Estimated by a model fitted to DFT

[ML-r2SCAN+rVV10] ZrB12(100) deposited on BaMg2As2(0001) (remark: this method failed a lab check: work of separation): W_sep = 1.8 J/m2
[ML-r2SCAN+rVV10] Rb2SnCl6(110) deposited on AlF3(11-20): W_sep = 0.6 J/m2
[ML-r2SCAN+rVV10] monoclinic MoO2(10-1) deposited on Bi4Se3(0001): W_sep = 0.4 J/m2
[ML-r2SCAN+rVV10] P6/mmm LaZn5(0001) on Pm-3m NiAl(111): W_sep = 3.2 J/m2
[ML-r2SCAN+rVV10] Li(100) deposited on FePd(001): W_sep = 2.5 J/m2
[ML-r2SCAN+rVV10] ScTaO4(110) deposited on NdAlO3(10-14): W_sep = 2.2 J/m2
[ML-r2SCAN+rVV10] Fm-3m LaBi(100) on Pnma LaBO3(101) (remark: this method failed a lab check: work of separation): W_sep = 0.7 J/m2
[ML-r2SCAN+rVV10] YSb(100) deposited on BaSnO3(100) (remark: this method failed a lab check: work of separation): W_sep = 1.5 J/m2
[ML-r2SCAN+rVV10] LaH2(111) deposited on RuSi(100) (remark: this method failed a lab check: work of separation): W_sep = 2.8 J/m2
[ML-r2SCAN+rVV10] Pd4Se(100) deposited on Bi2GeO5(100) (remark: this method failed a lab check: work of separation): W_sep = 1.6 J/m2
[ML-r2SCAN+rVV10] Gd2BiO2(101) deposited on CuSe2(010): W_sep = 1.3 J/m2
[ML-r2SCAN+rVV10] Ag2BaSnS4(010) deposited on Na2S(111): W_sep = 0.3 J/m2
[ML-r2SCAN+rVV10] BaNbO3(100) deposited on Os(10-10): W_sep = 2.9 J/m2
[ML-r2SCAN+rVV10] Mg(10-11) deposited on CoSn(10-10): W_sep = 2.1 J/m2
[ML-r2SCAN+rVV10] Fd-3m LaPt2(110) on Pm-3m VRh3(100): W_sep = 3.7 J/m2
[ML-r2SCAN+rVV10] Ba(110) bonded to Pt-terminated PtCoO2(0001) (delafossite structure) (remark: this method has passed no lab check, and failed one on pairs that react): W_sep = 3.5 J/m2
[ML-r2SCAN+rVV10] Pnma LaBO3(011) on Fd-3m MgAl2O4(111): W_sep = 2.9 J/m2
[ML-r2SCAN+rVV10] InSe(0001) (P63/mmc) deposited on MgBr2(0001): W_sep = 0.2 J/m2
[ML-r2SCAN+rVV10] AuSn(10-11) deposited on PtSb(10-11): W_sep = 2.2 J/m2
[ML-r2SCAN+rVV10] Im-3m Mo(110) on Pm-3m CoGa(111): W_sep = 4.8 J/m2
[ML-r2SCAN+rVV10] C2/m TaTe2(20-1) on Cmmm Ta5B6(010): W_sep = 1.1 J/m2
[ML-r2SCAN+rVV10] TiO(20-1) deposited on Sc3InN(100): W_sep = 1.8 J/m2
[ML-r2SCAN+rVV10] Mg(10-10) deposited on CrSb(0001): W_sep = 1.6 J/m2
[ML-r2SCAN+rVV10] Zr3Al3C5(0001) deposited on Pb(110): W_sep = 1.5 J/m2